ML estimates for materials that may not exist.

We ran ML-r2SCAN meta-GGA on amorphous SiO₂/HfO₂ with a mixed-oxide dipole layer (50% Ca, 50% Nd) (remark: a learned potential made the glass; this method failed a lab check; the HfO2 is largely crystalline) and found that its shift in threshold voltage is -0.762 V.

When amorphous SiO₂/HfO₂ with a mixed-oxide dipole layer (75% Mo, 25% U) is calculated with ML-r2SCAN meta-GGA (remark: a learned potential made the glass; this method failed a lab check; the HfO2 is largely crystalline), the shift in threshold voltage is -0.240 V.

When Ca₂GeN₂ (space group #135) is calculated with ML-r2SCAN meta-GGA, the B0 is 87 GPa.

When Sc(TeO₃)F (space group #52) is calculated with ML-r2SCAN meta-GGA, the static dielectric constant is 12.6.